Estimates, from a fitted model

For each compound: ML-estimated static dielectric constant; ML-estimated energy of formation [eV/atom]; ML-estimated compression modulus [GPa]; ML-estimated indentation hardness [gigapascals]; ML-estimated fusion temperature [K]
Mg0.65Cd0.35CO3: 7.8, -2.03, 104, 3.8, 1300
NaTaZnO4: 14.0, -2.56, 100, 6.0, 1500
PrTiAsO6: 21.2, -2.81, 133, 7.3, 1700
La2.5Gd0.5Ni2O7: 23.8, -2.82, 150, 7.5, 1900
Be2Si: 15.0, -0.08, 105, 13, 1600
Sn3F8: 15.8, -2.47, 27.0, 1.9, 610
SrCr(OH)4·H2O: 8.3, -1.60, 43.3, 2.2, 840
GeP2: 15.3, -0.11, 41.5, 4.5, 990
PrBO3 (Pnma): 13.9, -3.40, 119, 6.9, 1800
MgGe2O5: 9.7, -2.30, 166, 11, 1700
BaZn2Si2H2O8: 7.8, -2.48, 64, 4.9, 1300
TiCa2SeCuO8: 14.3, -2.31, 88, 5.2, 1500
SnVHO3: 19.2, -1.79, 48.0, 4.6, 1100
Sn0.85Ir0.15O2: 13.1, -1.77, 213, 12, 1900
RbEuP4O12: 6.7, -2.72, 48.2, 6.6, 1200
PrNbO4: 19.3, -3.39, 132, 5.5, 2000
K2HgBr4 (P4/mmm): 7.8, -1.41, 12.6, 0.30, 660
Ho2Se4SO14: 9.7, -1.85, 41.3, 3.1, 970
La2B2Sn3O12: 14.2, -2.70, 150, 7.7, 1900
YSr3Ta3O12: 28.5, -3.40, 130, 8, 2000
Sr3TmNb3S12: 22.9, -1.64, 53, 2.6, 1400
AgMoAs0.97P0.03O6: 13.3, -1.45, 66, 3.7, 960
Ca6Cu6P6WO30: 10.0, -2.48, 95, 6.3, 1500
PtBr: 8.3, -0.21, 29.7, 1.0, 780